# Surrogate-model predictions for known or invented materials

Calculations on Zn3Sc2Se6 (P3m1) with ML-r2SCAN+rVV10 yield a heat of formation of -1.30 eV/atom.
Calculations on amorphous Ti66Y29P5 oxide with ML-r2SCAN (remark: a learned potential made the glass) yield a static dielectric constant of 24.3.
Calculations on LaRh2Ge2 (I4/mmm) with ML-r2SCAN yield a plasma frequency of 3.96 eV.
Calculations on Ge17In18P6Se59 glass with ML-r2SCAN+rVV10 (remark: a learned potential made the glass) yield a per-atom formation energy of -0.34 eV/atom.
Calculations on amorphous As70Al20Zr6Sr4 oxynitride with 75% N with ML-r2SCAN with HSE06's shift (remark: a learned potential made the glass; this method failed a lab check) yield a predicted Tauc gap of 3.01 eV.
Calculations on the La–Ni antisite pair in La9Tl4Ni9 (R-3m) (charge: 0) with ML-r2SCAN yield a formation energy of a close antisite pair of 2.21 eV.
With ML-r2SCAN, we obtain for Ca2Mg6Zn3Ga6Sn3 (P21) a bulk modulus B of 53 GPa.
With ML-HSE06 with spin–orbit coupling, we obtain for a ZnCdTe (75% Zn)/InAs heterostructure, (001) orientation, at the in-plane lattice constant of In0.4375Ga0.5625P (remark: this method failed a lab check) a valence-band offset (Zn0.75Cd0.25Te minus InAs) of 0.10 eV.